Estimates for ideal, clean interfaces

ML-r2SCAN+rVV10 run on Co2MnSi(110) on Li2Te(110) (remark: this method failed a lab check: work of separation) finished: work of separation = 1 J/m²
ML-r2SCAN+rVV10 run on TaN(10-11) [P-62m] on Ru5Si3(010) finished: work of separation = 3.3 J/m²
ML-r2SCAN+rVV10 run on Pm-3m HoMg(100) on C2/m Pt3Si(10-1) finished: work of separation = 4.1 J/m²
ML-r2SCAN+rVV10 run on Lu(0001) on SrY2O4(100) (remark: this method failed a lab check: work of separation) finished: work of separation = 1.7 J/m²
ML-r2SCAN+rVV10 run on TiRe(100) on Bi2Te2S(0001) (remark: this method failed a lab check: work of separation) finished: work of separation = 2 J/m²
ML-r2SCAN+rVV10 run on Hf(10-10) on LuPO4(110) (remark: this method failed a lab check: work of separation) finished: work of separation = 1.4 J/m²
ML-r2SCAN+rVV10 run on R-3m NaN3(01-12) on Pnma BaI2(101) finished: work of separation = 0.4 J/m²
ML-r2SCAN+rVV10 run on CuAu(101) on Zr5Te4(110) finished: work of separation = 1.5 J/m²
ML-r2SCAN+rVV10 run on Nb3Pt(111) on Co2Al9(101) finished: work of separation = 4.3 J/m²
ML-r2SCAN+rVV10 run on 4H SiC(11-20) on Pmc21 InGaN2(010) [wurtzite (10-10)] finished: work of separation = 2.7 J/m²
ML-r2SCAN+rVV10 run on Ru2Si(001) on WP2(010) finished: work of separation = 3.3 J/m²
ML-r2SCAN+rVV10 run on Ni3B(001) on Cr3C(010) finished: work of separation = 5.6 J/m²
ML-r2SCAN+rVV10 run on LaRh2(111) on Be(0001) finished: work of separation = 2.8 J/m²
ML-r2SCAN+rVV10 run on Hf5Si3(10-10) on HfMo2(100) finished: work of separation = 4.4 J/m²
ML-r2SCAN+rVV10 run on Fddd Ag2SO4(011) on F-43m InSb(110) finished: work of separation = 0.7 J/m²
ML-r2SCAN+rVV10 run on Pb(001) on a HfO2(001) (baddeleyite structure) substrate (remark: this method failed a lab check: a work of adhesion's change between two substrates) finished: work of separation = 0.5 J/m²
ML-r2SCAN+rVV10 run on CuS(0001) on NbB2(11-20) finished: work of separation = 2.4 J/m²
ML-r2SCAN+rVV10 run on Cr3C2(101) on Ru(10-10) finished: work of separation = 5.7 J/m²
ML-r2SCAN+rVV10 run on Ti4O5(100) on MoP(10-10) finished: work of separation = 2.7 J/m²
ML-r2SCAN+rVV10 run on Cu3Sn(001) on CoSi(100) finished: work of separation = 2.4 J/m²
ML-r2SCAN+rVV10 run on Li(110) on a ReB2(10−10) (rhenium diboride type) substrate (remark: this method has passed no lab check, and failed one on pairs that react) finished: work of separation = 3 J/m²
ML-r2SCAN+rVV10 run on OsSi(100) on trigonal SiO2(01-11) finished: work of separation = 2 J/m²
ML-r2SCAN+rVV10 run on AgI(110) on RbGeI3(110) finished: work of separation = 0.2 J/m²
ML-r2SCAN+rVV10 run on ThSe(100) on orthorhombic BaTiO3(010) (remark: this method failed a lab check: work of separation) finished: work of separation = 1.5 J/m²
ML-r2SCAN+rVV10 run on RuSi(100) on MgSb2O6(100) finished: work of separation = 2.2 J/m²
ML-r2SCAN+rVV10 run on Ibam SiSe2(010) on P42/mnm GeO2(110) finished: work of separation = 0.3 J/m²
ML-r2SCAN+rVV10 run on CuZn(110) on a TaN-terminated Ta2N(11−21) (ε-Fe2N type) substrate (remark: this method has passed no lab check, and failed one on pairs that react) finished: work of separation = 3.1 J/m²
ML-r2SCAN+rVV10 run on YSF(0001) on Bi2O2Te(101) finished: work of separation = 0.8 J/m²
ML-r2SCAN+rVV10 run on cubic HfO2(111) on AlP(110) finished: work of separation = 1.3 J/m²
ML-r2SCAN+rVV10 run on LuS(100) on Sr2NI(11-20) (remark: this method failed a lab check: work of separation) finished: work of separation = 0.6 J/m²
ML-r2SCAN+rVV10 run on FeCo(110) on Fe3O4(110) finished: work of separation = 2.9 J/m²
ML-r2SCAN+rVV10 run on Pnma SrNbO3(100) on P63/m Nb3Se4(10-10) finished: work of separation = 1.3 J/m²